Learned estimates of DFT results:

When cubic AgGaAl (F-43m, no. 216) is calculated with ML-r2SCAN, the estimated band gap is 0.00 eV.

When the (0001) surface of InGe6Te8 (R-3) is calculated with ML-r2SCAN+rVV10, the work function is 5.22 eV.

When non-crystalline ZrO2–CaO–TiO2 (56 mol% ZrO2, 36 mol% CaO, 8 mol% TiO2) is calculated with ML-r2SCAN with HSE06's shift (remark: a learned potential made the glass; this method failed a lab check), the estimated Eg (Tauc) is 4.82 eV.

When the (11-20) surface of hexagonal Ta3WO4 (P-6m2, no. 187) is calculated with ML-r2SCAN, the work function is 4.32 eV.

We ran ML-r2SCAN on K2YReN4 (Pc) and found that its ε∞ (r2SCAN) is 4.36.

When the junction between Al0.125Ga0.875N and Mg0.1875Zn0.8125O on GaN(0001) is calculated with ML-HSE06 with spin–orbit coupling (remark: this method failed a lab check), the Ev(first layer) - Ev(second layer) is -0.03 eV.

We ran ML-HSE06 with spin–orbit coupling on the junction between AlAs0.3125P0.6875 and ZnSe0.9375Te0.0625 on InP(001) (remark: this method failed a lab check) and found that its Ec(second layer) - Ec(first layer) is 0.14 eV.

When trigonal Ge2Sb2Te5(0001) on top of CsCl-type NdZn(111) is calculated with ML-r2SCAN+rVV10 (remark: this method failed a lab check), the ideal work of separation (W_sep) is 2.01 J m-2.

We ran ML-r2SCAN on the (010) surface of ZnVTeO6 (Pna21) and found that its γ_surf is 0.67 J m-2.

When non-crystalline La2O3–SiO2–ZrO2 (25 mol% La2O3, 47.5 mol% SiO2, 27.5 mol% ZrO2) is calculated with ML-r2SCAN+rVV10 (remark: a learned potential made the glass), the E is 86 GPa.

We ran ML-r2SCAN on the (30-1) surface of Zn3Mg2Te5 (C2) and found that its ionization energy is 5.70 eV.

When the (010) surface of orthorhombic BaLaNbO5 (Pna2_1, no. 33) is calculated with ML-r2SCAN, the ionization energy is 5.06 eV.

We ran ML-HSE06 with spin–orbit coupling on In0.5Ga0.5As0.875Sb0.125/GaAs0.0625Sb0.9375 on InP(001) (remark: this method failed a lab check) and found that its Ev(first layer) - Ev(second layer) is -0.62 eV.

When rhombohedral LaMgP2 (R3m, no. 160) is calculated with ML-r2SCAN+rVV10, the rigidity modulus is 33.5 GPa.

When amorphous Si24Se67S9 is calculated with ML-r2SCAN (remark: a learned potential made the glass), the static k value is 5.86.

We ran ML-r2SCAN on the Al_La–La_Al double antisite in rhombohedral La3AlO6 (R-3, no. 148) (charge: 0) and found that its energy cost of swapping two nearby atoms is 2.97 eV.